Provenance: each value below was estimated by a machine-learned model emulating the named method, and none was calculated or measured. Some random noise has been added.

Note on P on the N sublattice as a nearest neighbour of the Hf interstitial in cubic BN: pair dissociation energy (energy needed to split the neutral pair into isolated neutral defects) with estimated HSE06 is 0.64 eV.
The pairwise binding energy for La occupying one In site in the first coordination shell of Hf at an interstitial site in crystalline InGaZnO4, with Ga and Zn ordered in rows (remark: all defects neutral), according to estimated HSE06, is 0.2 eV.
[estimated HSE06] The binding energy (separated minus paired, all defects neutral) for the vanadium-on-Al substitution and a vacancy left by a missing O atom on neighbouring sites in θ-Al2O3 is about 0.9 eV.
As for a defect pair in AlN (P63mc) with an interstitial H atom next to substitutional Co on the Al site, the defect-pair binding energy (all species neutral, positive for attraction) with estimated HSE06 comes out at 2.1 eV.
Modelling a defect pair in BN (F-43m) with one Fe atom in an interstitial position next to one P atom in place of a host N atom with estimated HSE06, one finds that the pair dissociation energy (energy needed to split the neutral pair into isolated neutral defects) is 0.9 eV.
The predicted neutral-pair binding energy for the first-neighbour pair formed by Nb substituting for Sn and Si substituting for O in litharge-type SnO, using estimated HSE06, is 1.3 eV.
The estimated HSE06 number for the pair dissociation energy (energy needed to split the neutral pair into isolated neutral defects) of a single Mn interstitial and one Al atom in an interstitial position in adjacent positions in the InGaZnO4 lattice is -0.5 eV.
The estimated HSE06 data give the pairwise binding energy for the 1NN complex of substitutional Nb on the N site with the Zn interstitial in Si2N2O (remark: all defects neutral) as 1.0 eV.
With estimated HSE06, the binding energy (neutral pair relative to its separate neutral parts, positive if bound) for a single Ag atom replacing Si and the C vacancy on neighbouring sites in 3C-SiC is about 4.6 eV.
Checked the estimated HSE06 neutral-pair binding energy for WSe2 (P63/mmc) containing the P-on-W substitution and Cl on the Se sublattice as nearest neighbours and got 2.1 eV.
In the estimated HSE06 description of the first-neighbour pair formed by the Sc interstitial and the In vacancy in zinc-blende InP, the defect-pair binding energy (all species neutral, positive for attraction) is 4.73 eV.
